Estimates, from a fitted model

Columns: ML-estimated effective mass of electrons [m₀]; ML-estimated Debye temperature θ_D [K]; ML-estimated formation enthalpy [eV/atom]; ML-estimated E_g [eV]; ML-estimated atomic volume [Å³/atom]
KY$_{10}$Ag$_{2}$AsSe$_{18}$ = 0.9, 229, -1.75, 1.55, 26
Li$_{3}$Er$_{3}$As$_{4}$ = 0.40, 306, -1.25, 0.93, 20
MgCr$_{2}$Se$_{4}$ = 0.49, 266, -0.93, 1.41, 22